Surrogate-model predictions

At the ML-HSE06 level, a nearest-neighbor pair of Si at a N site and In at a Ga site in wurtzite GaN (P63mc) shows a reaction energy gain for In_Ga(0) + Si_N(0) → In_Ga–Si_N(0) of 0.07 eV.

According to ML-estimated HSE06, the Ca_Zr substitutional defect and Mg occupying one Hf site side by side in Hf0.5Zr0.5O2 in hafnia's polar orthorhombic form, with Hf and Zr in alternate (001) planes (remark: shallow levels aren't counted) has a -2/-4 level, VBM-referenced of 1.82 eV.

At the surrogate HSE06 level, I on O's site next to In on Hf's site in monoclinic HfO2 shows a binding energy (positive if they attract) (I_O(+3) + In_Hf(+1) → I_O–In_Hf(+4)) of 2.02 eV.

According to ML-HSE06, the nearest-neighbour configuration of the N_i defect and a single Cu interstitial in 4H-SiC has a binding energy (positive if they attract) (Cu_i(+1) + N_i(-1) → Cu_i–N_i(0)) of 1.78 eV.

At the ML-predicted HSE06 level, C substituting for Mo paired with a Sc atom occupying a Mo site in 2H-MoS2 (P63/mmc) (remark: shallow levels aren't counted) shows a charge transition level (-1/-2) below the conduction band minimum of 0.79 eV.

According to surrogate r2SCAN, interstitial Sb atoms carrying total charge +1 in SiO2 (P3221) (α-quartz) has a hopping barrier for long-range diffusion of 0.6 eV.

At the ML-predicted DFT-HSE06 level, a Ba-for-Hf substitution next to vanadium at an interstitial site in HfO4Si (No. 141) shows a binding energy (positive if they attract) (Ba_Hf(-2) + vanadium_i(+2) → Ba_Hf–vanadium_i(0)) of 2.25 eV.

At the surrogate HSE06 level, a complex of Cd on the Ga sublattice and W at a site normally held by In at nearest-neighbour separation in crystalline InGaZnO4, with Ga and Zn ordered in rows shows a neutral complex dissociation energy of 2.73 eV.

According to ML-estimated r2SCAN, the P_Al-V_Al pair in the -1 charge state in θ-Al2O3 has a diffusion barrier of 3.62 eV.

According to ML-r2SCAN, Fe(i), q = +2 in ZrO2 (tetragonal) has a migration barrier of 2.14 eV.

At the estimated HSE06 level, C on O's site next to C on O's site in bixbyite Y2O3 (remark: shallow levels aren't counted) shows a +2/0 level, VBM-referenced of 3.65 eV.

At the ML-predicted HSE06 level, the S_N-H_i pair in orthorhombic Si2N2O shows a complex binding energy with E_F at the conduction band's bottom of -0.33 eV.

According to ML-predicted HSE06, Bi substituting for Si paired with a Cr interstitial in diamond cubic Si (Fd-3m) (remark: shallow levels aren't counted) has a position of the +2/+1 level above the VBM of 0.53 eV.

At the surrogate HSE06 level, the nearest-neighbour pair of an extra K atom between lattice sites and Al occupying one Ti site in rutile TiO2 (remark: shallow levels aren't counted) shows a transition level above valence band (+1/0) of 0.36 eV.

According to ML-predicted HSE06, Sn on the Ga sublattice and Cu at an interstitial site side by side in β-Ga2O3 has a binding energy in the neutral charge state of 0.84 eV.

According to ML-estimated r2SCAN, the interstitial Ca atom, q = +2 in ZrSiO4 (I41/amd) (zircon-type) has a migration barrier of 0.24 eV.

At the ML-estimated HSE06 level, sulfur replacing a carbon atom paired with a Fe_i interstitial in C (Fd-3m) (remark: shallow levels aren't counted) shows a thermodynamic charge transition level (+3/+2) from the valence band of 0.33 eV.

At the surrogate HSE06 level, the Mg_Al-Na_i pair in wurtzite AlN shows a binding energy evaluated at the conduction band's bottom of 0.67 eV.

According to ML-estimated HSE06, a nearest-neighbor pair of a Nb atom occupying a W site and B replacing a W atom in bulk 2H-WSe2 (remark: shallow levels aren't counted) has a thermodynamic -2/-3 level above the valence band of 1.15 eV.

According to ML-predicted r2SCAN, Sc migration by the vacancy mechanism in CaF2 (Fm-3m) (fluorite-type, on Ca's site, paired with a vacancy of Ca, charge -1) has a migration barrier of 2.5 eV.